Surrogate-model predictions

Pnma ZrGe(001) on P63/mmc La(0001) was studied in ML-r2SCAN+rVV10, where its work of separation equals 2.4 J/m².

Li3NbO4(100) [I-43m] with a Pa(110) [I4/mmm] overlayer was studied in ML-r2SCAN+rVV10 (remark: this method failed a lab check: work of separation), where its work of separation equals 2 J/m².

SrNiF6(11-20) [R-3m] with a PdGa(111) [P2_13] overlayer was studied in ML-r2SCAN+rVV10 (remark: this method failed a lab check: work of separation), where its work of separation equals 2.2 J/m².

Within ML-r2SCAN+rVV10, TaN(100) [Fm-3m] with a V3S(110) [I-42m] overlayer is found to have a work of separation of 3.7 J/m².

Within ML-r2SCAN+rVV10, P4mm PbTiO3(100) on R-3m Bi4Te3(10-11) is found to have a work of separation of 0.3 J/m².

Within ML-r2SCAN+rVV10, Cd(0001) [P6_3/mmc] with a TbAs(100) [Fm-3m] overlayer is found to have a work of separation of 0.8 J/m².

Within ML-r2SCAN+rVV10, Si2CN4(100) [Aea2] with a Nb5Si3(110) [I4/mcm] overlayer (remark: this method failed a lab check: work of separation) is found to have a work of separation of 2.4 J/m².

AgCoO2(10-10) [P6_3/mmc] with a Co2MnGa(110) [Fm-3m] overlayer was studied in ML-r2SCAN+rVV10 (remark: this method failed a lab check: work of separation), where its work of separation equals 2.2 J/m².

Within ML-r2SCAN+rVV10, BaZrO3(100) [Pm-3m] with an AgI(100) [F-43m] overlayer is found to have a work of separation of 0.6 J/m².

YAlO3(001) [Pnma] with an YH2(110) [Fm-3m] overlayer was studied in ML-r2SCAN+rVV10 (remark: this method failed a lab check: work of separation), where its work of separation equals 1.9 J/m².

Within ML-r2SCAN+rVV10, Zr5Si3(0001) [P6_3/mcm] with a Ti2O(0001) [P-3m1] overlayer is found to have a work of separation of 4.1 J/m².

Within ML-r2SCAN+rVV10, Mg2Sn(111) [Fm-3m] with a LaCuOSe(101) [P4/nmm] overlayer is found to have a work of separation of 1 J/m².

Within ML-r2SCAN+rVV10, Al3Sc(111) on BN(110) (zinc blende structure) (remark: this method failed its lab check) is found to have a work of separation of 1.5 J/m².

PrH2(110) [Fm-3m] with a LaZn5(0001) [P6/mmm] overlayer was studied in ML-r2SCAN+rVV10, where its work of separation equals 1.6 J/m².

Hf(0001) [P6_3/mmc] with a Hf3Si2(110) [P4/mbm] overlayer was studied in ML-r2SCAN+rVV10, where its work of separation equals 4 J/m².

Within ML-r2SCAN+rVV10, FeNi3(110) [Pm-3m] with a LuIr2(110) [Fd-3m] overlayer is found to have a work of separation of 4.1 J/m².